Machine-learning estimates, not calculations

## 2H-MoS2, Mo_{i}–Al_{Mo} center
ML-HSE06 results
pair binding energy for neutral pair from neutral constituents (isolated defects minus complex): 3.91 eV

## bixbyite In2O3 (Ia-3), Lu on In's site next to Sc on In's site
ML-estimated HSE06 results
pair binding energy for Fermi level at the host's own trapped hole's level (isolated defects minus complex): 0.09 eV

## rutile SnO2 (P42/mnm), Nb on Sn's site next to interstitial Li
ML-predicted HSE06 results
pair binding energy for Nb_{Sn}• + Li_{i}• → (Nb_{Sn}–Li_{i})•• (isolated defects minus complex): -0.27 eV

## baddeleyite (ZrO2), Li_{i}–Cd_{Zr} center
estimated HSE06 results
pair binding energy for Cd_{Zr}• + Li_{i}• → (Cd_{Zr}–Li_{i})•• (isolated defects minus complex): 0.21 eV

## w-AlN, Te_{N}–B_{Al} center
surrogate HSE06 results
remark: shallow levels aren't counted
acceptor ionization energy (0/1-): 5.25 eV

## zircon-type ZrSiO4, Sn_{Zr}–Sn_{Si} center
ML-HSE06 results
remark: shallow levels aren't counted
trap depth E_c − E_t (0/2-): 1.51 eV

## diamond cubic Si (Fd-3m), Se_{Si}–Ag_{Si} center
ML-predicted HSE06 results
pair binding energy for Ag_{Si}× + Se_{Si}• → (Ag_{Si}–Se_{Si})• (isolated defects minus complex): 1.76 eV

## 4H-SiC (P63mc), F on C's site next to O on C's site
estimated HSE06 results
remark: shallow levels aren't counted
donor ionization energy (1+/0): 0.5 eV

## zinc-blende AlAs (F-43m), interstitial P diffusion, 1- charge state
ML-r²SCAN results
migration barrier: 0.95 eV

## ceria (CeO2) (Fm-3m), v_{Ce}–v_{Ce} center
surrogate HSE06 results
remark: shallow levels aren't counted
trap level E_t − E_v (0/2-): 1.35 eV

## alpha-quartz SiO2 (P3_221), Na_{i}–N_{i} center
ML-HSE06 results
pair binding energy for N_{i}′ + Na_{i}′ → (N_{i}–Na_{i})′′ (isolated defects minus complex): 0.19 eV

## Ge-I, Ti_{Ge}–As_{Ge} center
ML-HSE06 results
pair binding energy for neutral pair from neutral constituents (isolated defects minus complex): 0.22 eV